crystal; symmetry; functional; shear modulus [GPa]
Hg3PdFe7GaS16; C2; ML-DFT (r2SCAN); 16.3
InO₃Sb; R3m; ML-DFT (r2SCAN); 22.6
LaPtZn₄; Pmma; ML-DFT (PBEsol); 32.2
CoNb₂O₂; P4/mbm; ML-DFT (r2SCAN); 98
AlIn₂La₃S₃Se₆; Pnma; ML-r2SCAN+rVV10; 29.2
C₄H₃AgN₂O; P2₁/c; ML-r2SCAN+rVV10; 10.6
C₂₇ThV₂₆; Fm3̄m; ML-DFT (r2SCAN); 205
Ag₃Ca₄In₃Si₂Ta₆; Cmcm; ML-DFT (r2SCAN); 38.7
C₃Hf₈N₄; R3m; ML-DFT (PBEsol); 165
YAg5Zn7; Imm2; ML-DFT (r2SCAN); 34.7
Cu₈HfO₈Tl₇; P4₂/nmc; ML-r2SCAN+U; 11.3
F₁₂InNa₃Y₂; C2/c; ML-DFT (r2SCAN); 31.6
Ga₁₆Pd₅Te₃; R3̄; ML-r2SCAN+rVV10; 26.9
Ge₅V₁₁; Pm3̄m; ML-DFT (r2SCAN); 97
BiLaS₄Sn; R3m; ML-r2SCAN+rVV10; 17.2
Au₄Pt₂Sn₂Te; R3̄m; ML-r2SCAN+rVV10; 20.1
CdPbYb; P6̄2m; ML-DFT (r2SCAN); 23.5
PdSn4; Im-3m; ML-r2SCAN+rVV10; 21.4
Cs₂HgSe₄Si; C2/c; ML-r2SCAN+rVV10; 8.3
TeCl2; P-3m1; ML-r2SCAN+rVV10; 7.9
PrHg2; P4/m; ML-DFT (r2SCAN); 22.9
BaPdZn₂; Cmcm; ML-DFT (r2SCAN); 17.7
Ir₆RhZr₅; C2/m; ML-DFT (r2SCAN); 88
LiPd₅; P6/mmm; ML-DFT (r2SCAN); 50
SbSiTe₄; P1̄; ML-r2SCAN+rVV10; 9.8
Cu₂K₅S₁₃U₃; Pmmn; ML-DFT (r2SCAN); 15.7
AlAu₃Sr₃; C2/m; ML-DFT (r2SCAN); 16.5
Cd2Pt6Ge; P2/m; ML-DFT (r2SCAN); 54
Ag₆MgSn; Amm2; ML-DFT (r2SCAN); 23.5
CHKN2; P212121; ML-r2SCAN+rVV10; 10.1
Mg4Co3Ni4Ag4; P4/mmm; ML-DFT (r2SCAN); 45.5
CsCuZn2; Pca21; ML-DFT (r2SCAN); 11.1